| Formula | Theory | Remark | Schottky barrier height for electrons [eV] |
|---|---|---|---|
| YGa2/Cd2SeTe (001) | ML-r²SCAN with HSE06 band edges | this method failed a lab check | -0.17 |